Estimates, from a fitted model

# ML-estimated atomic volume [Å³/atom]; ML-estimated modulus of compression [gigapascals]; ML-estimated total thermal conductivity [W/(cm K)]; ML-estimated formation enthalpy [eV/atom]
WSeCl3 25, 18, 0.015, -0.83
MgC9N 9.6, 140, 0.33, 0.04
ZrTlNiF7 14.7, 45, 0.012, -3.01
HoFeSi2O7 11.5, 140, 0.047, -3.03
Er2Ge3Au 20, 100, 0.10, -0.72
Ag3YBr6 28, 22, 0.0031, -1.19
Ba6Zr3Mn2Sn3O22 13.8, 140, 0.021, -2.92
LiMnSb 22, 35, 0.048, -0.43